Learned estimates of DFT results for possibly hypothetical materials (not simulated directly):

compound & functional & remark & ε_s \\
\hline
non-crystalline Al0.94Hf0.06OxNy (N/(N+O) = 0.31) & ML-DFT-r2SCAN & a learned potential made the glass & 9.9 \\
amorphous Zn50Si29In21 oxide & ML-DFT-r2SCAN & a learned potential made the glass & 10.5 \\
non-crystalline As14Se76Te10 & ML-DFT-r2SCAN & a learned potential made the glass & 11.8 \\
non-crystalline In0.5Zn0.32Hf0.13Al0.05O1.405 & ML-DFT-r2SCAN & a learned potential made the glass & 15.8 \\
non-crystalline Ge0.88Si0.12O2 & ML-DFT-r2SCAN & a learned potential made the glass & 5.35 \\
non-crystalline Si0.68Ta0.32O2.16 & ML-DFT-r2SCAN & a learned potential made the glass & 6.65 \\
non-crystalline Bi21Se56Te23 & ML-DFT-r2SCAN & a learned potential made the glass & 27.2 \\
amorphous Si56Mg44 oxynitride with 29% N & ML-DFT-r2SCAN & a learned potential made the glass & 8.1 \\